Estimated by a model fitted to DFT

| formula | space group | case | theory | remark | result |
|---|---|---|---|---|---|
| HfZrO4 | Pc | nearest-neighbor pair of a V_O vacancy and substitutional Al on the Zr sublattice, an ordered alloy | ML-HSE06 | shallow levels aren't counted | location of ε(+1/0) above the valence band edge 4.22 eV |
| ZrO2 | P42/nmc | Sb atom at an interstitial site carrying total charge -1, tetragonal | ML-r2SCAN | - | migration barrier 0.94 eV |
| HfO2 | Pca21 | complex of Sr occupying one Hf site and the In_Hf substitutional defect at nearest-neighbour separation | ML-estimated HSE06 | shallow levels aren't counted | ε(0/-1) − E_V 0.85 eV |
| periclase (MgO) | - | V_Mg-C_i complex | ML-estimated HSE06 | - | binding energy (Fermi level at the valence band's top) 3.52 eV |
| β-Ga2O3 | - | Ba at a Ga site next to an O_Ga substitution | ML-HSE06 | - | binding energy, neutral complex from neutral partners 3.14 eV |
| hexagonal La2O3 | - | empty La lattice site immediately neighbouring the Be-on-La substitution | ML-estimated HSE06 | shallow levels aren't counted | -1/-2 level below the conduction band minimum 3.87 eV |
| ZnO | - | Cr in interstitial configuration in charge state +2, wurtzite | surrogate r2SCAN | - | migration barrier 0.96 eV |
| α-quartz SiO2 | - | complex of an extra O atom between lattice sites and the N-on-O substitution at nearest-neighbour separation | estimated HSE06 | - | association energy for N_O(-1) + O_i(0) → N_O–O_i(-1) 1.98 eV |
| 4H-SiC | - | complex of a Sc_Si substitution and interstitial Ni | estimated HSE06 | - | fixed-charge binding energy (q = -1) 0.49 eV |
| diamond cubic Si | - | substitutional Ag on the Si sublattice next to a Pd atom occupying a Si site | ML-HSE06 | shallow levels aren't counted | position of the +1/0 level above the VBM 0.32 eV |
| bixbyite In2O3 | - | Na at a site normally held by In and Zn substituting for In side by side | ML-predicted HSE06 | - | energy lowering upon pairing, Na_In(0) + Zn_In(+1) → Na_In–Zn_In(+1) 1.31 eV |
| hexagonal BN | - | Ag on the B sublattice and one S atom in place of a host N atom side by side | surrogate HSE06 | - | binding energy (positive if they attract) (Fermi level at the conduction band's bottom) 2.29 eV |
| wurtzite GaN | - | Nb on Ga's site next to Sb on Ga's site | ML-HSE06 | - | binding energy at E_F = the valence band's top -1.65 eV |
| orthorhombic Si2N2O | - | tungsten at a silicon site paired with a Co_i interstitial | ML-HSE06 | shallow levels aren't counted | E(+4/+3) − E_VBM 0.27 eV |
| zircon, ZrSiO4 | - | interstitial Ta atom in the 0 charge state | ML-predicted r2SCAN | - | migration barrier 0.69 eV |
| α-Al2O3 | - | F_i defect directly beside an extra O atom between lattice sites | estimated HSE06 | - | defect-pair binding energy for F_i(-1) + O_i(-2) → F_i–O_i(-3) 0.03 eV |
| bulk 2H-WSe2 | - | one Li atom in place of a host W atom adjacent to the Cl_Se substitutional defect | estimated HSE06 | - | pair binding energy at total charge -1 1.97 eV |
| diamond | - | Te_C substitutional defect adjacent to an interstitial H atom | surrogate HSE06 | - | binding energy of the pair in charge state +1 2.82 eV |
| wurtzite AlN | P63mc | complex of Fe at an Al site and a Sc_Al substitution | surrogate HSE06 | - | charge-conserving binding energy for Fe_Al(-1) + Sc_Al(0) → Fe_Al–Sc_Al(-1) 0.16 eV |
| β-Si3N4 | P63/m | Sb_Si-H_i pair | estimated HSE06 | - | pair binding energy (Sb_Si(-1) + H_i(-1) → Sb_Si–H_i(-2)) 0.31 eV |